Estimates for ideal, clean interfaces

Q: What does ML-estimated r2SCAN+rVV10 give for the β-Mo2N (101)/cubic FeSi (110) interface (remark: this method failed a lab check: work of separation)?
A: The ideal work of separation is 4.97 J m-2.

Q: What does ML-estimated r2SCAN+rVV10 give for the tetragonal TiGa3 (001)/cubic AlP (110) interface (remark: this method failed a lab check: work of separation)?
A: The ideal work of separation is 1.82 J m-2.

Q: What does ML-estimated r2SCAN+rVV10 give for Cmcm ZrSi2(021) on Im-3m Ta(100)?
A: The ideal work of separation is 4.08 J m-2.

Task: estimate the ML-estimated r2SCAN+rVV10 result for the hexagonal AlN (0001)A/loellingite FeAs2 (001) interface.
Answer: ideal work of separation 2.24 J m-2

Task: estimate the ML-estimated r2SCAN+rVV10 result for the orthorhombic KCuO2 (110)/orthorhombic Na2PtO2 (011) interface.
Answer: ideal work of separation 0.96 J m-2

Task: estimate the ML-estimated r2SCAN+rVV10 result for Cmcm CaPtO3(110) on C2/m In2Ge2O7(010).
Answer: ideal work of separation 1.59 J m-2

Task: estimate the ML-estimated r2SCAN+rVV10 result for Pt(111) on GaN(10−10) (wurtzite structure) (remark: this method failed its lab check).
Answer: ideal work of separation 2.36 J m-2

Q: What does ML-estimated r2SCAN+rVV10 give for the cubic PrB6 (111)/rhombohedral BaTiF6 (01-12) interface (remark: this method failed a lab check: work of separation)?
A: The ideal work of separation is 0.7 J m-2.

Task: estimate the ML-estimated r2SCAN+rVV10 result for the orthorhombic Cu2SnTe3 (010)/orthorhombic LaRh (111) interface.
Answer: ideal work of separation 1.83 J m-2

Q: What does ML-estimated r2SCAN+rVV10 give for the cubic SrF2 (110)/cubic AgCl (100) interface?
A: The ideal work of separation is 0.62 J m-2.

Q: What does ML-estimated r2SCAN+rVV10 give for the hexagonal NbN (10-11)/tetragonal SnO2 (101) interface (remark: this method failed a lab check: work of separation)?
A: The ideal work of separation is 4.11 J m-2.

Task: estimate the ML-estimated r2SCAN+rVV10 result for Pm-3m LuMg(100) on P63/mmc MoTe2(0001) (remark: this method failed a lab check: work of separation).
Answer: ideal work of separation 1.39 J m-2

Task: estimate the ML-estimated r2SCAN+rVV10 result for the Fe (110)–valentinite-structured Sb2O3 (100) interface (remark: this method failed a lab check: a work of adhesion's change between two substrates).
Answer: ideal work of separation 0.98 J m-2

Q: What does ML-estimated r2SCAN+rVV10 give for the β-WP2 (010)/cubic TaC (100) interface?
A: The ideal work of separation is 1.48 J m-2.

Task: estimate the ML-estimated r2SCAN+rVV10 result for Fm-3m TiN(100) on I-43m Ca4Al6O13(100) (remark: this method failed a lab check: work of separation).
Answer: ideal work of separation 0.85 J m-2

Q: What does ML-estimated r2SCAN+rVV10 give for the fcc Ni (110)/pyrochlore Bi2Ir2O7 (111) interface?
A: The ideal work of separation is 2.49 J m-2.

Q: What does ML-estimated r2SCAN+rVV10 give for the 1T-PdTe2 (0001)/cubic FeNi3 (100) interface?
A: The ideal work of separation is 2.4 J m-2.

Q: What does ML-estimated r2SCAN+rVV10 give for the fcc Pd (111)/cubic ZrC (100) interface?
A: The ideal work of separation is 3.22 J m-2.

Q: What does ML-estimated r2SCAN+rVV10 give for Fd-3m ZrW2(110) on Pm-3m VTc(110)?
A: The ideal work of separation is 5.28 J m-2.

Task: estimate the ML-estimated r2SCAN+rVV10 result for the tetragonal TiAl3 (112)/cubic HfO2 (110) interface (remark: this method failed a lab check: work of separation).
Answer: ideal work of separation 1.54 J m-2

Q: What does ML-estimated r2SCAN+rVV10 give for the TiSi2-type RuAl2 (101)/tetragonal BiOI (001) interface?
A: The ideal work of separation is 0.37 J m-2.

Q: What does ML-estimated r2SCAN+rVV10 give for the hexagonal WC (11-20)/cubic LuMg (100) interface?
A: The ideal work of separation is 3.73 J m-2.

Q: What does ML-estimated r2SCAN+rVV10 give for the orthorhombic RuSb2 (110)/hexagonal CrSi2 (10-10) interface?
A: The ideal work of separation is 2.54 J m-2.

Q: What does ML-estimated r2SCAN+rVV10 give for the D03 Fe3Al (110)/tetragonal Mo5Si3 (110) interface?
A: The ideal work of separation is 4.62 J m-2.

Task: estimate the ML-estimated r2SCAN+rVV10 result for the hexagonal TaSi2 (10-10)/cubic Pd3Sn (100) interface.
Answer: ideal work of separation 4 J m-2

Task: estimate the ML-estimated r2SCAN+rVV10 result for the C15 HfMo2 (111)/rhombohedral NiS (11-20) interface.
Answer: ideal work of separation 4.11 J m-2

Q: What does ML-estimated r2SCAN+rVV10 give for F-43m NiMnSb(110) on Fm-3m Ag(111)?
A: The ideal work of separation is 1.89 J m-2.

Q: What does ML-estimated r2SCAN+rVV10 give for the hexagonal SrPd5 (10-10)/monoclinic TiS3 (001) interface (remark: this method failed a lab check: work of separation)?
A: The ideal work of separation is 1.32 J m-2.

Task: estimate the ML-estimated r2SCAN+rVV10 result for the tetragonal Sn (110)/rhombohedral Cs2O (10-14) interface (remark: this method failed a lab check: work of separation).
Answer: ideal work of separation 0.83 J m-2

Q: What does ML-estimated r2SCAN+rVV10 give for the bcc W (111)/cubic LaNi2 (111) interface?
A: The ideal work of separation is 3.34 J m-2.

Q: What does ML-estimated r2SCAN+rVV10 give for the cubic SrSe (100)/tetragonal CuAlS2 (110) interface?
A: The ideal work of separation is 0.51 J m-2.

Q: What does ML-estimated r2SCAN+rVV10 give for the rhombohedral Ti5Al2C3 (0001)/rhombohedral MoB2 (10-14) interface?
A: The ideal work of separation is 4.78 J m-2.